{"compound": "BaAsP2", "space_group": "P-1", "method": "ML-r2SCAN", "vibrational free energy at 298 K [meV per atom]": -19}
{"compound": "AgAlSiSe4", "space_group": "P2/m", "method": "ML-r2SCAN+rVV10", "vibrational free energy at 298 K [meV per atom]": -25}
{"compound": "CaSnBi2O6", "space_group": "P21", "method": "ML-r2SCAN", "vibrational free energy at 298 K [meV per atom]": 17}
{"compound": "Na4TiO4", "space_group": "Cmcm", "method": "ML-r2SCAN", "vibrational free energy at 298 K [meV per atom]": 26}
{"compound": "Ga2WO4(PdO3)2", "space_group": "Pnma", "method": "ML-r2SCAN", "vibrational free energy at 298 K [meV per atom]": 51}
{"compound": "LaHo4Au3O12", "space_group": "I41/amd", "method": "ML-r2SCAN", "vibrational free energy at 298 K [meV per atom]": 25}
{"compound": "ZnF2", "space_group": "P42/mnm", "method": "ML-r2SCAN", "vibrational free energy at 298 K [meV per atom]": 12}
{"compound": "Sn16SeS31", "space_group": "R3m", "method": "ML-r2SCAN", "vibrational free energy at 298 K [meV per atom]": -8}
{"compound": "CuMnCr4S8", "space_group": "F-43m", "method": "ML-r2SCAN", "vibrational free energy at 298 K [meV per atom]": 9}
{"compound": "La2MgCu2", "space_group": "P4/mbm", "method": "ML-r2SCAN", "vibrational free energy at 298 K [meV per atom]": -58}
{"compound": "MnS2O5", "space_group": "C2/c", "method": "ML-r2SCAN+U", "vibrational free energy at 298 K [meV per atom]": 49}
{"compound": "InPtS4", "space_group": "P-42m", "method": "ML-r2SCAN+rVV10", "vibrational free energy at 298 K [meV per atom]": -9}
{"compound": "GaBCr2O6", "space_group": "R3", "method": "ML-r2SCAN+U", "vibrational free energy at 298 K [meV per atom]": 76}
{"compound": "CaSO4", "space_group": "P21/c", "method": "ML-r2SCAN", "vibrational free energy at 298 K [meV per atom]": 65}
{"compound": "BaCa4S5", "space_group": "C2/m", "method": "ML-r2SCAN+rVV10", "vibrational free energy at 298 K [meV per atom]": -11}
{"compound": "Y4Mg3Fe", "space_group": "P4/mmm", "method": "ML-r2SCAN", "vibrational free energy at 298 K [meV per atom]": -33}
{"compound": "CuCo2(VO4)2", "space_group": "P-1", "method": "ML-r2SCAN+U", "vibrational free energy at 298 K [meV per atom]": 45}
{"compound": "BaIr2", "space_group": "Fd-3m", "method": "ML-r2SCAN", "vibrational free energy at 298 K [meV per atom]": -68}
{"compound": "CrSbSiO6", "space_group": "P-31c", "method": "ML-r2SCAN+U", "vibrational free energy at 298 K [meV per atom]": 73}
{"compound": "K3Er2I9", "space_group": "P63/mmc", "method": "ML-r2SCAN+rVV10", "vibrational free energy at 298 K [meV per atom]": -93}
{"compound": "Cd2Bi2O2Se3", "space_group": "P42/mmc", "method": "ML-r2SCAN+rVV10", "vibrational free energy at 298 K [meV per atom]": -37}
{"compound": "Sc6MoO12", "space_group": "R-3", "method": "ML-r2SCAN", "vibrational free energy at 298 K [meV per atom]": 48}
{"compound": "CaMg30CoO32", "space_group": "P4/mmm", "method": "ML-r2SCAN+U", "vibrational free energy at 298 K [meV per atom]": 57}
{"compound": "CaMg3Ga2Nb2O12", "space_group": "Pn-3", "method": "ML-r2SCAN", "vibrational free energy at 298 K [meV per atom]": 48}
{"compound": "cubic HfP2O7", "space_group": "Pa-3", "method": "ML-r2SCAN", "vibrational free energy at 298 K [meV per atom]": 70}
{"compound": "In4GaFeRe2O16", "space_group": "R-3m", "method": "ML-r2SCAN+U", "vibrational free energy at 298 K [meV per atom]": 39}
{"compound": "Na2GeMoO6", "space_group": "P-31c", "method": "ML-r2SCAN", "vibrational free energy at 298 K [meV per atom]": 40}
{"compound": "Hf2Cu8Sn2Te7Se9", "space_group": "P-1", "method": "ML-r2SCAN+rVV10", "vibrational free energy at 298 K [meV per atom]": -47}
{"compound": "Sr2TeS", "space_group": "R-3m", "method": "ML-r2SCAN+rVV10", "vibrational free energy at 298 K [meV per atom]": -43}
{"compound": "BaAl2SiS6", "space_group": "P1", "method": "ML-r2SCAN", "vibrational free energy at 298 K [meV per atom]": 7}
{"compound": "LaMnSi", "space_group": "Pnma", "method": "ML-r2SCAN", "vibrational free energy at 298 K [meV per atom]": -24}
{"compound": "Ni3In", "space_group": "Pmmn", "method": "ML-r2SCAN", "vibrational free energy at 298 K [meV per atom]": -16}